Estimated by a model fitted to DFT

a La(111) (Fm3̄m)/HfO₂(111) (Fm3̄m) stack was studied in ML-predicted r2SCAN+rVV10 (remark: this method failed a lab check: work of separation), where its work of separation equals 1.65 J m⁻².
Within ML-predicted r2SCAN+rVV10, a V₆C₅(0001) (P3₁12)/HfSe₂(0001) (P3̄m1) stack (remark: this method failed a lab check: work of separation) is found to have a work of separation of 0.32 J m⁻².
an YbHg(111) (Pm3̄m)/Ru(101̄0) (P6₃/mmc) stack was studied in ML-predicted r2SCAN+rVV10, where its work of separation equals 3.11 J m⁻².
Within ML-predicted r2SCAN+rVV10, P21/c MoO2(010) on P-1 CaGe2O5(010) (remark: this method failed a lab check: work of separation) is found to have a work of separation of 1.27 J m⁻².
a MnIr(110) (P4/mmm)/Mo₃Ge(111) (Pm3̄n) stack was studied in ML-predicted r2SCAN+rVV10, where its work of separation equals 4.4 J m⁻².
Within ML-predicted r2SCAN+rVV10, a Ti₃InN(100) (Pm3̄m)/TlI(001) (Cmcm) stack (remark: this method failed a lab check: work of separation) is found to have a work of separation of 1.01 J m⁻².
a Ca(111) (Fm3̄m)/BaH₂(100) (Pnma) stack was studied in ML-predicted r2SCAN+rVV10 (remark: this method failed a lab check: work of separation), where its work of separation equals 0.72 J m⁻².
a VIr₃(110) (Pm3̄m)/Co₂MnSi(111) (Fm3̄m) stack was studied in ML-predicted r2SCAN+rVV10, where its work of separation equals 4.94 J m⁻².
Within ML-predicted r2SCAN+rVV10, a ThO₂(110) (Fm3̄m)/CaSnO₃(101̄4) (R3̄) stack is found to have a work of separation of 1.62 J m⁻².
Within ML-predicted r2SCAN+rVV10, Pm-3m CsBr(110) on I-42d CuInSe2(103) is found to have a work of separation of 0.24 J m⁻².
a Tc(101̄1) (P6₃/mmc)/Mg(0001) (P6₃/mmc) stack was studied in ML-predicted r2SCAN+rVV10, where its work of separation equals 2.93 J m⁻².
a Fe₃O₄(111) (Fd3̄m)/Ti₃Al(0001) (P6₃/mmc) stack was studied in ML-predicted r2SCAN+rVV10, where its work of separation equals 3.56 J m⁻².
a LaGa₂(0001) (P6/mmm)/MoO₂(100) (P4₂/mnm) stack was studied in ML-predicted r2SCAN+rVV10, where its work of separation equals 2.82 J m⁻².
a V₃Sn(100) (Pm3̄n)/CuBSe₂(110) (I4̄2d) stack was studied in ML-predicted r2SCAN+rVV10 (remark: this method failed a lab check: work of separation), where its work of separation equals 1.64 J m⁻².
the TiAl(101)–TiB(210) interface was studied in ML-predicted r2SCAN+rVV10 (remark: this method has passed no lab check, and failed one on pairs that react), where its work of separation equals 4.02 J m⁻².
a LaCuO₃(011̄2) (R3̄c)/YI₃(0001) (R3̄) stack was studied in ML-predicted r2SCAN+rVV10 (remark: this method failed a lab check: work of separation), where its work of separation equals 0.33 J m⁻².
a Ti(101̄0) (P6₃/mmc)/PtCoO₂(0001) (R3̄m) stack was studied in ML-predicted r2SCAN+rVV10, where its work of separation equals 7.8 J m⁻².
a ZnAl₂Te₄(100) (I4̄)/Sr₂Nb₂O₇(010) (Cmc2₁) stack was studied in ML-predicted r2SCAN+rVV10, where its work of separation equals 0.19 J m⁻².
a GaAs(110) (F4̄3m)/KLaTe₂(112̄0) (R3̄m) stack was studied in ML-predicted r2SCAN+rVV10, where its work of separation equals 0.46 J m⁻².
Within ML-predicted r2SCAN+rVV10, the Ir(111)–NbSi₂(112̄1) interface (remark: this method has passed no lab check, and failed one on pairs that react) is found to have a work of separation of 5 J m⁻².
a Fe(110) (Im3̄m)/TaN(100) (Fm3̄m) stack was studied in ML-predicted r2SCAN+rVV10, where its work of separation equals 3.19 J m⁻².
Within ML-predicted r2SCAN+rVV10, an YbPd(110) (Pm3̄m)/Sn₂S₃(001) (Pnma) stack (remark: this method failed a lab check: work of separation) is found to have a work of separation of 1.76 J m⁻².
P63/mmc Na3As(0001) on F-43m InAs(100) was studied in ML-predicted r2SCAN+rVV10, where its work of separation equals 1 J m⁻².
Within ML-predicted r2SCAN+rVV10, Fm-3m Pt(111) on R-3m RbLuO2(0001) (remark: this method failed a lab check: work of separation) is found to have a work of separation of 0.72 J m⁻².
a Co₂FeAl(100) (Fm3̄m)/ScPt(111) (Pm3̄m) stack was studied in ML-predicted r2SCAN+rVV10, where its work of separation equals 3.5 J m⁻².
Within ML-predicted r2SCAN+rVV10, an In(001) (I4/mmm)/Cu₃Sn(100) (Pmmn) stack is found to have a work of separation of 1.44 J m⁻².
a LaCu₂(101̄0) (P6/mmm)/GaF₃(011̄2) (R3̄c) stack was studied in ML-predicted r2SCAN+rVV10 (remark: this method failed a lab check: work of separation), where its work of separation equals 2.18 J m⁻².
Within ML-predicted r2SCAN+rVV10, a Cr₃C(001) (Pnma)/RuO₂(101) (P4₂/mnm) stack is found to have a work of separation of 5.24 J m⁻².
Within ML-predicted r2SCAN+rVV10, a Pd(110) (Fm3̄m)/ScPt₃(110) (Pm3̄m) stack is found to have a work of separation of 4.7 J m⁻².
a ZrS(001) (P4/nmm)/Ba₂Nb₅O₉(001) (P4/mmm) stack was studied in ML-predicted r2SCAN+rVV10, where its work of separation equals 0.95 J m⁻².
the AgMg(110)–Mo₂C(101) interface was studied in ML-predicted r2SCAN+rVV10 (remark: this method has passed no lab check, and failed one on pairs that react), where its work of separation equals 2.64 J m⁻².
Within ML-predicted r2SCAN+rVV10, a Nb₃Se₄(101̄0) (P6₃/m)/AlF₃(112̄0) (R3̄c) stack (remark: this method failed a lab check: work of separation) is found to have a work of separation of 0.76 J m⁻².